Within ML-r2SCAN shifted to the HSE06 gap, NiReO<sub>4</sub>Cl in No. 12 is found to have a direct absorption at 589 nm of 0.0 per μm.

AgSbSe<sub>2</sub> in No. 15 was studied in ML-r2SCAN shifted to the HSE06 gap, where its direct absorption at 589 nm equals 20.5 per μm.

Within ML-r2SCAN shifted to the HSE06 gap, NaAgPtF<sub>6</sub> in No. 163 is found to have a direct absorption at 589 nm of 0.0 per μm.

ordered Rb<sub>0.25</sub>Na<sub>0.375</sub>Li<sub>0.375</sub>Cl in No. 15 was studied in ML-r2SCAN+rVV10 shifted to the HSE06 gap, where its direct absorption at 589 nm equals 0.0 per μm.

Within ML-r2SCAN shifted to the HSE06 gap, KLiMgH<sub>4</sub> in No. 173 is found to have a direct absorption at 589 nm of 0.0 per μm.

KMoBr<sub>4</sub>O<sub>9</sub> in No. 79 was studied in ML-r2SCAN+rVV10 shifted to the HSE06 gap, where its direct absorption at 589 nm equals 0.0 per μm.

Within ML-r2SCAN shifted to the HSE06 gap, CaGa<sub>4</sub>O<sub>7</sub> in No. 15 is found to have a direct absorption at 589 nm of 0.0 per μm.

Ba<sub>3</sub>Li<sub>2</sub>As<sub>4</sub> in No. 15 was studied in ML-r2SCAN+rVV10 shifted to the HSE06 gap, where its direct absorption at 589 nm equals 15.3 per μm.

B<sub>8</sub>H<sub>24</sub>AlPSi<sub>2</sub> in No. 2 was studied in ML-r2SCAN+rVV10 shifted to the HSE06 gap, where its direct absorption at 589 nm equals 0.0 per μm.

Within ML-r2SCAN shifted to the HSE06 gap, C10H13Br2N in Fdd2 is found to have a direct absorption at 589 nm of 0.0 per μm.

Within ML-r2SCAN shifted to the HSE06 gap, La<sub>5</sub>Pb<sub>2</sub>C<sub>4</sub>Se<sub>2</sub>I<sub>19</sub>F<sub>6</sub> in No. 6 is found to have a direct absorption at 589 nm of 0.0 per μm.

Within ML-r2SCAN shifted to the HSE06 gap, Lu(SeO<sub>3</sub>)F in No. 11 is found to have a direct absorption at 589 nm of 0.0 per μm.